ML-r2SCANh predicts that PdTiO3 (space group R-3, No. 148) has a static k value of 23.5.
ML-DFT (r2SCAN) predicts that PdMg8 (space group I4/mmm, No. 139) has a modulus of rigidity (G) of 23.2 GPa.
ML-r2SCAN+rVV10 predicts that KSc3O5 (space group Pnma) has an estimated electronic band gap of 4.32 eV.
ML-hybrid DFT (HSE06) predicts that SrP2O6 (space group P-31m, No. 162) has an ion-clamped dielectric constant of 2.86.
ML-DFT (r2SCAN) predicts that CrIn2S2 (space group Ibam, No. 72) has an incompressibility of 37.8 GPa.
ML-r2SCAN+rVV10 predicts that CsGeAt3 (space group R3m, No. 160) has a ΔE_f of -0.74 eV atom⁻¹.
ML-hybrid DFT (HSE06) gives FrAm(SO4)2 (space group P-1) an ion-clamped dielectric constant of 2.66.
ML-r2SCAN+rVV10 predicts that amorphous La73Zr13Hf10Ti4 oxide (remark: a learned potential made the glass) has a density of 6.39 g/cc.
ML-DFT (r2SCAN) gives YPt2/gallium antimonide (110) an interfacial energy per unit area (γ_int) of 0.28 J/m^2.
ML-DFT (r2SCAN) gives Ca2CuRh2Ga3 (space group Amm2, No. 38) an estimated electronic band gap of 0.00 eV.
ML-r2SCAN+U gives Cu5FeRh6O13 (space group P3m1, No. 156) a CBM effective mass of 7.4 m_e.
ML-DFT (r2SCAN) gives the (201) face of Ti3SO8 (space group C2/m, No. 12) a surface energy σ of 0.41 J/m^2.
ML-DFT (r2SCAN) gives Ba3GeI2 (space group C2/m) an incompressibility of 19.7 GPa.
ML-HSE06+SOC gives the In0.1875Al0.8125As/AlAs0.4375Sb0.5625 interface grown on GaAs(001) (remark: this method failed a lab check) a valence band discontinuity ΔE_v (positive if higher in In0.1875Al0.8125As) of -0.71 eV.
ML-DFT (r2SCAN) predicts that Li2RuAl (space group F-43m) has a Drude plasma frequency of 6.16 eV.
ML-hybrid DFT (HSE06) predicts that NdCu2O4 (space group C2/c, No. 15) (remark: 4f levels left out) has an estimated electronic band gap of 1.87 eV.
ML-r2SCAN+rVV10 predicts that Cs3Sr2PaS6 (space group C2/m) (at 300 K) has a lattice thermal conductivity κ_pure of isotopically pure material of 2.03 W m-1 K-1.
ML-r2SCAN+rVV10 predicts that calcium(111) on top of molybdenum diboride (10−14) (rhombohedral molybdenum diboride type) (remark: this method failed a lab check) has a work of interfacial separation per unit area of 2.61 J/m^2.
ML-DFT (r2SCAN) predicts that the (Mg_Zn + Zn_Mg) defect complex in Hf2Mg2Zn2PdAu (space group Pm, No. 6) (charge: 0) has a total energy change on exchanging the positions of two nearby atoms of 0.12 eV.
ML-DFT (r2SCAN) gives yttrium diboride/silicon(100), with interfacial Cl an interfacial energy per unit area (γ_int) of 0.54 J/m^2.
ML-DFT (r2SCAN) gives SbO2H (space group I4cm) an electronic part of the relative permittivity at the r²SCAN level of 3.95.
ML-DFT (r2SCAN) gives C11H17N3O3 (space group Pc, No. 7) (at 300 K) a lattice thermal conductivity κ_pure of isotopically pure material of 1.32 W m-1 K-1.
ML-r2SCAN with hybrid band edges predicts that amorphous Hf0.7Nb0.3O2.15 on monolayer MoS2 (remark: a learned potential made the glass; this method failed a lab check) has a conduction band offset (barrier for electrons) of 1.34 eV.
ML-DFT (r2SCAN) gives In8SbAs7 (space group F-43m) a static k value of 16.3.
ML-DFT (r2SCAN) gives Cs2K3PuO6 (space group C2/m, No. 12) a CBM effective mass of 23.7 m_e.
ML-DFT (r2SCAN) predicts that Mn6V3Co8Sn3C4 (space group I4/mmm, No. 139) has a Drude plasma frequency of 2.06 eV.
ML-DFT (r2SCAN) predicts that Sr2VO4F (space group Pna21) has a ΔE_f of -3.30 eV atom⁻¹.
ML-DFT (r2SCAN) predicts that Hf4CuSi4/indium arsenide (110) has an interfacial energy per unit area (γ_int) of 0.71 J/m^2.
ML-hybrid DFT (HSE06) predicts that Si-site P (P_Si) in Ag2ZnSiTe4 (space group I-4, No. 82) (remark: further charges may be stable) has a transition level ε(0/1-) measured from the VBM of 1.10 eV.
ML-r2SCAN+rVV10 gives amorphous Mo60La40 oxide (remark: a learned potential made the glass) a density of 5.59 g/cc.
ML-r2SCAN+rVV10 predicts that amorphous (ZnO)0.66(SiO2)0.22(SnO2)0.12 (remark: a learned potential made the glass) has a density of 4.93 g/cc.
ML-HSE06+SOC predicts that In0.1875Ga0.8125Sb/In0.375Al0.625As0.625Sb0.375 on InP(001) (remark: this method failed a lab check) has a conduction band discontinuity ΔE_c (positive if higher in In0.375Al0.625As0.625Sb0.375) of 0.07 eV.